Read every value below as a machine-learned estimate of what the stated method would give, not as a calculation or measurement. Some random noise has been added.

When Bi on N's site next to Sr on Ga's site in wurtzite GaN (P63mc) is treated with ML-predicted HSE06 hybrid DFT, the binding energy Eb for neutral defects (> 0 is attractive) is 0.3 eV.
Property: segregation energy (energy change on moving the dopant from inside the semiconductor to its most stable interface site); system: the Hf interstitial at the buried interface of ZrSi-covered Ge(110) (remark: an idealized interface); ML-predicted r2SCAN meta-GGA value: -3.2 eV.
For one Co atom in an interstitial position held at a single BeV defect in germanium, the ML-predicted HSE06 hybrid DFT neutral-interstitial binding energy is about 3.05 eV.
System: the Sb-Pd pair ($\mathrm{Sb_{Ge}}$–$\mathrm{Pd_{i}}$) in diamond-cubic Ge; functional: ML-predicted HSE06 hybrid DFT; association energy for neutral pair from neutral constituents (positive means attraction): 0.8 eV.
With exchange and correlation described by ML-predicted r²SCAN+rVV10, the work of separation (relaxed separated slabs minus the joined interface, per unit area, with the impurity on its preferred side) for an overlayer of Al(111) on LiF(001) with C at a coverage of 0.92 ML at the buried interface (remark: this method failed a lab check: a work of adhesion's change between two substrates) is about 0.3 J m⁻².
[ML-predicted HSE06 hybrid DFT] The total association energy (energy released when the vacancy and all dopants come together, all species neutral) for a vacant site bordered by four Al in substitutional positions in diamond-cubic Ge is 2.1 eV.
Density functional theory with ML-predicted HSE06 hybrid DFT puts the binding energy (positive if they attract) (between neutral defects) for a La–S defect pair (LaSi–SSi) in zinc-blende Si$_{0.5}$Ge$_{0.5}$ (alloy with ordered site occupancy) at 1.7 eV.
For Hf_i-Na_i in bixbyite indium(III) oxide, the ML-predicted HSE06 hybrid DFT binding energy of the complex (neutral pair from neutral constituents, energy cost of separating the pair) is about -0.5 eV.
Estimated interface segregation energy for the Mn interstitial at the interface between Pt$_2$Ge (Fe2P type) and Si(001) (remark: an idealized interface) (ML-predicted r2SCAN meta-GGA): about -1.6 eV.
The ML-predicted HSE06 hybrid DFT binding energy of the complex (energy cost of separating the pair) for neutral defects for C on Be's site next to Mg on Be's site in wurtzite BeO (P63mc) is 1.41 eV.
In the case of one Nb atom in place of a host W atom with an extra Co atom on the monolayer as its nearest neighbour in ML WS$_2$, the neutral complex binding energy from ML-predicted HSE06 hybrid DFT is 1.95 eV.
